According to ML-DFT-r2SCAN, FrLi3Cl4 (space group No. 63) has an ε_inf of 2.57.

According to ML-DFT-r2SCAN, Ca8Ag2SnAs2S8 (space group Cc) has an ε_inf of 6.37.

According to ML-DFT-HSE06, LaNpO2Cl2 (space group P4mm) has an ε_inf of 4.22.

At the ML-DFT-r2SCAN level, GaSiP3 (space group No. 62) shows a high-frequency dielectric constant ε_∞ (r2SCAN) of 13.8.

According to ML-DFT-HSE06, KMg2PTe (space group No. 12) has an ε_inf of 5.07.

According to ML-DFT-r2SCAN, CaTa6O16 (space group No. 38) has a high-frequency dielectric constant ε_∞ (r2SCAN) of 5.10.

At the ML-DFT-HSE06 level, Ag2NO3F (space group No. 4) shows an ε_inf of 3.23.

According to ML-DFT-r2SCAN, ordered Si0.5Sn0.5SeO (space group No. 205) has an ε_inf of 4.74.

According to ML-DFT-r2SCAN, Gd(OH)2Cl (space group P21/m) has an ε_inf of 3.38.

At the ML-r²SCAN+U and HSE06 level, Y3FeW2O12 (space group No. 58) shows an ε_inf of 4.60.

According to ML-DFT-r2SCAN, rubidium indium pyrophosphate (RbInP2O7) (space group No. 14) has a high-frequency dielectric constant ε_∞ (r2SCAN) of 2.57.

According to ML-DFT-r2SCAN, Mg2Zn2Sb2O9 (space group No. 165) has a high-frequency dielectric constant ε_∞ (r2SCAN) of 3.78.

According to ML-DFT-r2SCAN, AgAl2AsS2 (space group No. 119) has a high-frequency dielectric constant ε_∞ (r2SCAN) of 6.14.

According to ML-DFT-r2SCAN, NaTa(PO4)2 (space group R3) has an ε_inf of 2.89.

According to ML-r²SCAN+rVV10 and HSE06, FrTl3Br4 (space group No. 31) has an ε_inf of 4.00.

According to ML-DFT-HSE06, CsMn(SeO4)2 (space group No. 12) has an ε_inf of 2.80.

According to ML-DFT-r2SCAN, Ge4Hf5Se18 (space group No. 5) has a high-frequency dielectric constant ε_∞ (r2SCAN) of 8.3.

According to ML-r²SCAN and HSE06, KCuPHF13 (space group No. 74) has an ε_inf of 1.90.

According to ML-DFT-HSE06, Na2AgSb3F18 (space group I4/mcm) has an ε_inf of 2.00.

According to ML-DFT-HSE06, CsLaTl3V3O14 (space group P422) has an ε_inf of 4.13.

According to ML-DFT-r2SCAN, Na3Au5S4 (space group No. 166) has a high-frequency dielectric constant ε_∞ (r2SCAN) of 5.72.

According to ML-DFT-r2SCAN, Hf12O23 (space group No. 1) has a high-frequency dielectric constant ε_∞ (r2SCAN) of 4.94.

According to ML-r²SCAN and r²SCAN+rVV10, Ge2AuI7 (space group No. 2) has an ε_inf of 5.87.

According to ML-HSEsol, NaInSe2 (space group No. 122) has an ε_inf of 4.71.